Values estimated by a neural network for real and hypothetical materials.

* Bi3GaO6 (space group #14): ML-DFT (r2SCAN) average electron effective mass 0.8 m0
* amorphous Si23Sn24Se53: ML-r²SCAN+rVV10 (remark: a learned potential made the glass) density (d) 4.3 g/cm^3
* Ca6Sb2ON(331) surface (space group #225): ML-DFT (r2SCAN) E_surf 0.7 J/m2
* P4/mmm MnPt(001) on P-31m Li2ZrF6(10-11): ML-r²SCAN+rVV10 (remark: this method failed a lab check) work of separation per unit area 0.6 J/m2
* AgZn2BS4(010) surface (space group #31), from the bulk band edges: ML-hybrid DFT (HSE06) ionization potential (IP) 6.6 eV
* amorphous Nb67K19Si14 oxide: ML-r²SCAN with HSE06's shift (remark: a learned potential made the glass; this method failed a lab check) predicted Tauc band gap 4.3 eV
* PbHf0.75Sn0.25O3/KTa0.25Nb0.75O3 interface, pseudomorphic on KTaO3(001): an ML model of a dielectric-dependent hybrid+SOC (remark: this method failed a lab check) conduction-band offset (second layer minus the first layer) -0.8 eV
* La0.5Bi0.5Sc0.5Y0.5O3/La0.5Bi0.5ScO3 interface, pseudomorphic on SrZr0.75Sn0.25O3(001): an ML model of a dielectric-dependent hybrid+SOC (remark: this method failed a lab check) conduction-band offset (second layer minus the first layer) -0.1 eV
* In5B6Ir5 (space group P42/mbc), (100) surface: ML-DFT (r2SCAN) E_surf 0.9 J/m2
* HgZn2Te2Se (space group Cmc21), N on Se's site: ML-r²SCAN+rVV10 with HSE06 band edges (remark: further charges may be stable) (0/−1) charge transition level above the VBM 0.0 eV
* amorphous Zr65Fe35 oxynitride with 38% N: ML-r²SCAN with HSE06's shift (remark: a learned potential made the glass; this method failed a lab check) predicted Tauc band gap 3.1 eV
* CeTe3O8 (space group #206), Te vacancy (V(Te)) diffusion, ion charge: 3, path: the easiest: ML-HSE06 on a learned potential's paths migration energy ΔEm 1.6 eV
* barium zirconium oxide (space group #221), Ta(Zr): ML-r²SCAN with HSE06 band edges (remark: further charges may be stable) (0/−1) charge transition level above the VBM 4.6 eV
* ScNbB3 (space group #63): ML-DFT (PBEsol) electrical resistivity at 300 K 11 uOhm cm
* Ba2Sn12HF (space group P-6m2): ML-DFT (PBEsol) electrical resistivity at 300 K 43 uOhm cm
* ZrCoAl2(001) surface (space group #63): ML-DFT (r2SCAN) vacuum work function 4.3 eV
* C16H14CdN2O6 (space group #15): ML-r²SCAN+rVV10 predicted band gap Eg 3.2 eV
* PdCuAu6 (space group #123): ML-DFT (r2SCAN) shear elastic modulus 25 GPa
* Mg3CdSe4 (space group #215): ML-G0W0 with spin-orbit coupling predicted band gap Eg 3.7 eV
* crystalline Ni3Pt on top of a-Al2O3: ML-DFT (r2SCAN) (remark: a learned potential made the glass; this method failed a lab check) effective work function 5.0 eV
* tantalum nitride (10-11) [P-62m]/silver molybdate (110): ML-r²SCAN+rVV10 with HSE06 band edges (remark: this method failed a lab check) Schottky barrier to the conduction band 1.5 eV
* Ca5Au2 in contact with silicon(110), with interfacial Te: ML-r²SCAN with HSE06 band edges (remark: this method failed a lab check) Schottky barrier to the conduction band 0.5 eV
* CaTaO3(100) surface (space group #221): ML-DFT (r2SCAN) E_surf 1.0 J/m2
* DyMg2Zn5Ga12 (space group #63): ML-DFT (r2SCAN) formation energy per atom -0.1 eV per atom